Machine-learning estimates for materials that may not exist.

- CeCdAsN (space group P4/nmm), C on N's site: ML-DFT-HSE06 (remark: further charges may be stable) transition level above valence band (0/-1) 0.14 eV
- interface between Ti3Ir and a-Al2O3: ML-DFT-r2SCAN (remark: a learned potential made the glass) unrelaxed work of separation 3.50 J/m²
- a-Ta0.6Si0.25Ge0.15Ox: ML-r2SCAN with HSE06's shift (remark: a learned potential made the glass; this method failed a lab check) estimated Tauc gap 4.96 eV
- K0.5Ag0.5NbO3/KNbO3 interface, pseudomorphic on KTa0.75Sb0.25O3(001): an ML model of a dielectric-dependent hybrid with spin–orbit coupling (remark: this method failed a lab check) hole barrier from the first layer into the second 0.25 eV
- rubidium sodium lutetium oxide RbNaLu2O4 (space group No. 187), (0001) surface plane: ML-DFT-r2SCAN surface energy 0.72 J/m2
- silver gallium rhodium sulfide Ag2GaRhS4 (space group No. 2), Rh_{Ga}, at the defect's most favorable μ limit: ML-r2SCAN with HSE06 band edges (remark: further charges may be stable) formation energy with Fermi level in mid gap 0.89 eV
- tantalum rhenium nitride Ta4ReN4 (space group No. 217): ML-DFT-r2SCAN bulk modulus 343 GPa
- NiPdSi (space group P-62m), (11-21) surface: ML-DFT-r2SCAN adsorption energy of O by r2SCAN -0.36 eV
- amorphous Hf59Cu41 oxide: ML-r2SCAN with HSE06's shift (remark: a learned potential made the glass; this method failed a lab check) estimated Tauc gap 4.10 eV
- a-Si0.61Al0.23Na0.16Ox: ML-r2SCAN+rVV10 (remark: a learned potential made the glass) formation energy -2.97 eV/atom
- Tb2SnS (space group R-3m), (0001) surface: ML-r2SCAN+rVV10 work function 4.33 eV
- Hf2Mg5Al2SnSb9 (space group No. 11): ML-r2SCAN+rVV10 bulk modulus 55 GPa
- zinc molybdenum oxide ZnMo2O7 (space group No. 4): ML-DFT-r2SCAN formation energy -1.95 eV/atom
- Ba6Te5S (space group No. 12), at a temperature of 300 K: ML-r2SCAN+rVV10 isotopically pure lattice thermal conductivity 3.8 W/(m K)
- W-Ca compound WCa2 (space group No. 15), (041) surface plane: ML-DFT-r2SCAN surface energy 0.60 J/m2
- Sr-Zn compound Sr3Zn2 (space group No. 123): ML-DFT-r2SCAN shear modulus 14.7 GPa